Estimated by a model fitted to DFT

When a film of CuAu (101) on TaN (10−11) (ε-TaN structure) is calculated with ML-predicted r2SCAN+rVV10 (remark: this method has passed no lab check, and failed one on pairs that react), the interfacial work of separation is 2.66 J/m2.
We ran ML-predicted r2SCAN+rVV10 on Pm-3m AuZn (111) on Cmc2_1 Bi2SiO5 (100) (remark: this method failed a lab check: work of separation) and found that its interfacial work of separation is 1.31 J/m2.
When Fm-3m Cu (111) on R-3m Bi2Te2Se (0001) is calculated with ML-predicted r2SCAN+rVV10 (remark: this method failed a lab check: work of separation), the interfacial work of separation is 0.99 J/m2.
When P6_3/mmc Ti2GaC (0001) on Fm-3m ThGe (100) is calculated with ML-predicted r2SCAN+rVV10, the interfacial work of separation is 3 J/m2.
We ran ML-predicted r2SCAN+rVV10 on P6_3/mcm Sc5Si3 (0001) on P6_3mc ZnS (0001)A (remark: this method failed a lab check: work of separation) and found that its interfacial work of separation is 2.35 J/m2.
When Cmcm ScSi(010) on P4/mmm MnAl(001) is calculated with ML-predicted r2SCAN+rVV10, the interfacial work of separation is 2.78 J/m2.
We ran ML-predicted r2SCAN+rVV10 on Cmcm Pd3S(111) on Cmc21 WP2(021) and found that its interfacial work of separation is 2.98 J/m2.
When Fm-3m Co(110) on P63/mmc Ti3SiC2(0001) is calculated with ML-predicted r2SCAN+rVV10, the interfacial work of separation is 5.32 J/m2.
When Pm-3m YPd3 (110) on I-42d ZnGeAs2 (101) is calculated with ML-predicted r2SCAN+rVV10 (remark: this method failed a lab check: work of separation), the interfacial work of separation is 2.23 J/m2.
When Pm-3m HfIr3 (100) on P4/mbm V3B2 (201) is calculated with ML-predicted r2SCAN+rVV10, the interfacial work of separation is 5.99 J/m2.
When P4_12_12 Ti5Si4 (100) on Cmcm Nb2B3 (010) is calculated with ML-predicted r2SCAN+rVV10, the interfacial work of separation is 3.98 J/m2.
We ran ML-predicted r2SCAN+rVV10 on P-6m2 MoC(11-20) on Pnma LaFeO3(100) (remark: this method failed a lab check: work of separation) and found that its interfacial work of separation is 1.51 J/m2.
When I4/mmm MoSi2(001) on Cmcm YGe3(010) is calculated with ML-predicted r2SCAN+rVV10, the interfacial work of separation is 2.66 J/m2.
When Fd-3m PrMg2 (110) on Pm-3m TmAu (100) is calculated with ML-predicted r2SCAN+rVV10, the interfacial work of separation is 2.45 J/m2.
When P4/mmm FePd (101) on P6_222 NbSi2 (0001) is calculated with ML-predicted r2SCAN+rVV10, the interfacial work of separation is 3.81 J/m2.
When P4_2/mnm CrO2 (100) on Pbcn Mo2C (101) is calculated with ML-predicted r2SCAN+rVV10, the interfacial work of separation is 3.03 J/m2.